Approximate values from a learned model for possibly hypothetical materials (not first-principles results):

When the cubic V3Sb (100)/orthorhombic beryllium aluminate (010) interface is calculated with ML-r2SCAN+rVV10 (remark: this method failed a lab check), the W_sep is 1.99 J m-2. When Fm-3m K2SiF6(111) on Fm-3m DyH2(111) is calculated with ML-r2SCAN+rVV10 (remark: this method failed a lab check), the W_sep is 0.38 J m-2. We ran ML-r2SCAN+rVV10 on P6/mmm YGa2(10-11) on F-43m SiC(110) (remark: this method failed a lab check) and found that its W_sep is 2.50 J m-2. When Fm-3m ErAs(100) on Cmcm Ta3N5(001) is calculated with ML-r2SCAN+rVV10 (remark: this method failed a lab check), the W_sep is 1.29 J m-2.